# Neural-network predictions for materials that may not exist (not calculations)

ML-DFT (PBEsol) predicts that tetragonal iron platinum germanide Fe₅Pt₄Ge(121) surface (space group P4/m) has a surface energy of 1.91 J m⁻².
ML-DFT (r2SCAN) predicts that triclinic magnesium niobium oxide MgNb₆O₁₆(011) surface (space group P1) has a surface energy of 0.94 J m⁻².
ML-DFT (r2SCAN) gives the (100) surface of Cu2MnGa (space group Fm-3m) a surface energy of 1.70 J m⁻².
ML-DFT (r2SCAN) gives monoclinic lanthanum tungsten oxide La₂W₃O₉(311̄) surface (space group C2/m) a surface energy of 1.16 J m⁻².